Estimated by a model fitted to DFT

Q: What does ML-r2SCAN+rVV10 give for P63/mmc Mg(10-10) on P21/m HfSe3(001) (remark: this method failed a lab check: work of separation)?
A: The interface separation energy is 1 J m-2.

Task: estimate the ML-r2SCAN+rVV10 result for tetragonal TaO<sub>2</sub>(110) grown on rhombohedral NaN<sub>3</sub>(01-12) (remark: this method failed a lab check: work of separation).
Answer: interface separation energy 0.8 J m-2

Q: What does ML-r2SCAN+rVV10 give for orthorhombic TiB(101) grown on cubic LaRu<sub>2</sub>(100)?
A: The interface separation energy is 4.2 J m-2.

Q: What does ML-r2SCAN+rVV10 give for tetragonal MgSiAs<sub>2</sub>(001) grown on cubic Mg<sub>3</sub>NF<sub>3</sub>(100)?
A: The interface separation energy is 1 J m-2.

Q: What does ML-r2SCAN+rVV10 give for Mo(110)/Zr-terminated SrZrO<sub>3</sub>(101) (remark: this method failed a lab check: a work of adhesion's change between two substrates)?
A: The work of interfacial separation per unit area is 1.7 J m-2.

Task: estimate the ML-r2SCAN+rVV10 result for I4/m Ba2CaWO6(001) on Fm-3m MgSe(100).
Answer: interface separation energy 0.8 J m-2

Task: estimate the ML-r2SCAN+rVV10 result for cubic ZrMo<sub>2</sub>(111) grown on W(111) [Im-3m].
Answer: interface separation energy 5.5 J m-2

Task: estimate the ML-r2SCAN+rVV10 result for Re(0001) on ZrSi(111) (FeB structure) (remark: this method has passed no lab check, and failed one on pairs that react).
Answer: work of interfacial separation per unit area 3.8 J m-2

Task: estimate the ML-r2SCAN+rVV10 result for cubic Cu<sub>3</sub>TaSe<sub>4</sub>(110) grown on orthorhombic PdS<sub>2</sub>(001).
Answer: interface separation energy 0.5 J m-2

Q: What does ML-r2SCAN+rVV10 give for I4/mmm Pt2Si(112) on P4/nmm WO3(001) (remark: this method failed a lab check: work of separation)?
A: The interface separation energy is 0.7 J m-2.

Q: What does ML-r2SCAN+rVV10 give for monoclinic Nb<sub>6</sub>C<sub>5</sub>(11-1) grown on hexagonal NiSb(10-10)?
A: The interface separation energy is 2.2 J m-2.

Task: estimate the ML-r2SCAN+rVV10 result for Fd-3m PrPt2(100) on Pm-3m Ba3SnO(100).
Answer: interface separation energy 2.2 J m-2

Q: What does ML-r2SCAN+rVV10 give for Pm-3m ScPt3(100) on I-42d AgAlS2(110) (remark: this method failed a lab check: work of separation)?
A: The interface separation energy is 1.8 J m-2.

Task: estimate the ML-r2SCAN+rVV10 result for orthorhombic ZrSi<sub>2</sub>(010) grown on orthorhombic SrH<sub>2</sub>(100) (remark: this method failed a lab check: work of separation).
Answer: interface separation energy 2 J m-2

Q: What does ML-r2SCAN+rVV10 give for Ag2BaSnSe4(001) [I222] on AgScO2(01-12) [R-3m]?
A: The interface separation energy is 0.5 J m-2.

Task: estimate the ML-r2SCAN+rVV10 result for cubic Ca(110) grown on hexagonal ZrTe(10-10).
Answer: interface separation energy 1.3 J m-2

Q: What does ML-r2SCAN+rVV10 give for hexagonal Yb<sub>3</sub>Si<sub>5</sub>(10-11) grown on cubic LaSn<sub>3</sub>(110)?
A: The interface separation energy is 1.5 J m-2.

Q: What does ML-r2SCAN+rVV10 give for cubic Th<sub>3</sub>P<sub>4</sub>(110) grown on hexagonal CrSi<sub>2</sub>(10-10)?
A: The interface separation energy is 3.1 J m-2.

Task: estimate the ML-r2SCAN+rVV10 result for hexagonal TaB<sub>2</sub>(10-12) grown on cubic Pt(111).
Answer: interface separation energy 4.7 J m-2

Task: estimate the ML-r2SCAN+rVV10 result for RuAl(110)/Ti-terminated Ti<sub>2</sub>GaC(0001) (remark: this method has passed no lab check, and failed one on pairs that react).
Answer: work of interfacial separation per unit area 5 J m-2

Q: What does ML-r2SCAN+rVV10 give for Cmcm ScGe(010) on Pnma PtSi(101)?
A: The interface separation energy is 2.9 J m-2.

Task: estimate the ML-r2SCAN+rVV10 result for rhombohedral As(0001) grown on cubic LaZn(100).
Answer: interface separation energy 1.9 J m-2

Q: What does ML-r2SCAN+rVV10 give for trigonal Ti<sub>2</sub>O(0001) grown on tetragonal Tb<sub>2</sub>O<sub>2</sub>Te(103) (remark: this method failed a lab check: work of separation)?
A: The interface separation energy is 2.4 J m-2.

Q: What does ML-r2SCAN+rVV10 give for Cu(001)/N-terminated ε-TaN-structured TaN(11−21) (remark: this method has passed no lab check, and failed one on pairs that react)?
A: The work of interfacial separation per unit area is 2.5 J m-2.

Task: estimate the ML-r2SCAN+rVV10 result for tetragonal YSi<sub>2</sub>(001) grown on hexagonal Zr(10-11).
Answer: interface separation energy 3.6 J m-2

Q: What does ML-r2SCAN+rVV10 give for orthorhombic Ni<sub>2</sub>Si(100) grown on rhombohedral CdCl<sub>2</sub>(0001) (remark: this method failed a lab check: work of separation)?
A: The interface separation energy is 0.9 J m-2.

Task: estimate the ML-r2SCAN+rVV10 result for cubic CoSi(100) grown on hexagonal Co(0001).
Answer: interface separation energy 4 J m-2

Task: estimate the ML-r2SCAN+rVV10 result for cubic PtIn<sub>2</sub>(110) grown on hexagonal YbSi<sub>2</sub>(10-11).
Answer: interface separation energy 1.7 J m-2

Q: What does ML-r2SCAN+rVV10 give for Pm-3m ThTe(110) on Fd-3m ZrW2(110)?
A: The interface separation energy is 3.1 J m-2.

Q: What does ML-r2SCAN+rVV10 give for orthorhombic ZrSi<sub>2</sub>(010) grown on cubic Mg<sub>3</sub>NF<sub>3</sub>(100) (remark: this method failed a lab check: work of separation)?
A: The interface separation energy is 1.1 J m-2.

Task: estimate the ML-r2SCAN+rVV10 result for monoclinic YNbO<sub>4</sub>(010) grown on monoclinic Zn<sub>3</sub>Mo<sub>2</sub>O<sub>9</sub>(001).
Answer: interface separation energy 1.1 J m-2

Q: What does ML-r2SCAN+rVV10 give for Ti(0001) on MoO3(100) (molybdite structure) (remark: this method failed a lab check: a work of adhesion's change between two substrates)?
A: The work of interfacial separation per unit area is 4.9 J m-2.